formula	space group	system	functional	remark	result
Ta4N5(100)/Th2N2Te(102) interface	-	-	ML-r2SCAN+rVV10 with HSE06 band edges	this method failed a lab check	electron barrier 0.82 eV
CsMnTc2O8	C2/m, #12	-	ML-r²SCAN	-	bulk modulus 23.1 GPa
Hf3AlN(021)/lanthanum gallate (100) interface	-	-	ML-r2SCAN+rVV10 with HSE06 band edges	this method failed a lab check	electron barrier 1.29 eV
ordered Cd0.125Zn0.875Se	F-43m, #216	point defect In_Cd, in the growth environment that most promotes this defect	ML-r2SCAN with HSE06 band edges	further charges may be stable	formation energy with Fermi level in mid gap -0.27 eV
Ca14Ta2Ga7	Ibam, #72	-	ML-r²SCAN	-	plasma frequency 1.32 eV
Cu3Au(111) contact to single-layer zirconium nitride chloride	-	-	ML-r2SCAN+rVV10 with HSE06 band edges	this method failed a lab check	electron barrier 0.23 eV
Be8BPO6N4	P2_1, #4	-	ML-r2SCAN+rVV10	-	predicted band gap 6.14 eV
C10H13Cl3S2Se	P-1, #2	-	ML-r2SCAN+rVV10	-	predicted band gap 2.32 eV
Be3Pd–zirconia interface, with 4.5 interfacial O atoms per nm²	-	-	ML-r²SCAN	a learned potential made the glass	unrelaxed work of separation 4.06 J/m²
palladium(111)–β-NaFeO2-type lithium gallate (010) interface	-	-	ML-r2SCAN+rVV10 with HSE06 band edges	-	electron barrier 2.15 eV
Ta2AlC on InP(001)	-	-	ML-r²SCAN	-	interface energy 0.38 J/m²
Lu17PdNi6O36	P1, #1	-	ML-r²SCAN	-	shear modulus 72 GPa
AlNbF6	P-1	-	ML-r2SCAN+U and HSE06	-	static dielectric constant 5.32
KCuSe2(100)	Pca2_1, #29	-	ML-r²SCAN	-	surface energy 0.22 J/m²
V3B2(100)/zinc antimonate (100) interface	-	-	ML-r2SCAN+rVV10 with HSE06 band edges	this method failed a lab check	electron barrier -0.51 eV
magnesium oxide (100) on a silver aluminum selenide (101) substrate, fit 2	-	-	ML-r2SCAN+rVV10 with HSE06 band edges	-	valence offset (film less substrate) -1.73 eV
Ni6TiS2	I4mm	-	ML-HSE06	-	predicted band gap 0.00 eV
Co3Ag3GeBiO16	P2_1, #4	-	ML-r2SCAN+U	-	mean electron effective mass 2.64 electron masses
Ba4SrPt	Cmcm	-	ML-r²SCAN	-	plasma frequency 1.67 eV
ZrNb2Te6(2-1-11)	P-31m, #162	-	ML-r²SCAN	-	surface energy 0.16 J/m²
CaSb4	P-3m1, #164	-	ML-r²SCAN	-	predicted band gap 0.00 eV
ordered Hg0.5Zn0.5Se	Cm, #8	point defect V_Se, in the growth environment that most promotes this defect	ML-r2SCAN+rVV10 with HSE06 band edges	further charges may be stable	formation energy with Fermi level in mid gap 1.12 eV
titanium disulfide contact to single-layer h-BN	-	-	ML-r2SCAN+rVV10 with HSE06 band edges	this method failed a lab check	electron barrier 3.99 eV
amorphous Al54Si38Ti8 oxide	-	-	an ML model of a learned potential	-	density 2.61 g/cm³
ScAsO3	Pnma, #62	-	ML-r²SCAN	-	shear modulus 75 GPa
Al16O3	P3m1, #156	-	ML-r²SCAN	without LO-TO splitting	highest zone-center phonon frequency 579 cm⁻¹
zinc metagermanate (0001) grown on disilicon dinitride oxide (110), fit 2	-	-	ML-r2SCAN+rVV10	this method failed a lab check	work of separation 1.84 J/m²
Cu2PoTe2F16	C2/c, #15	-	ML-r²SCAN	-	hole mass 8.0 m_e
Nb2CuSi	P4/mmm, #123	-	ML-r²SCAN	-	plasma frequency 5.09 eV
Ti2AlC(0001)/zinc fluoride (101) interface, fit 3	-	-	ML-r2SCAN+rVV10 with HSE06 band edges	this method failed a lab check	electron barrier 1.05 eV
Rb2CuAuH6	I4/mmm	-	ML-HSE06	-	predicted band gap 2.48 eV
Sc2Pt/silicon(100), with Ga segregated at the interface	-	-	ML-r2SCAN with HSE06 band edges	this method failed a lab check	electron barrier 0.20 eV